Learned estimates of DFT results for materials that may not exist (not first-principles results)

We ran ML-r²SCAN+rVV10 on Pm-3m TiTc(110) on C2221 BaNb2O6(021) (remark: this method failed a lab check) and found that its work of separation per unit area is 1.58 J/m2.

We ran ML-r²SCAN+rVV10 on K₃SeS (P2₁/c) and found that its elastic shear modulus is 9.6 GPa.

When the interface of ZnTe with GaP₀.₅₆₂₅As₀.₄₃₇₅ grown on GaAs(110) is calculated with ML-HSE06 + spin-orbit coupling (remark: this method failed a lab check), the valence band step from GaAs₀.₄₃₇₅P₀.₅₆₂₅ to ZnTe is 0.52 eV.

We ran ML-r²SCAN+rVV10 on TlCd₆Sb₄I₃ (P2) and found that its mean κ_lat at room temperature with no phonon–isotope scattering (r2SCAN phonon BTE) is 0.46 W/m-K.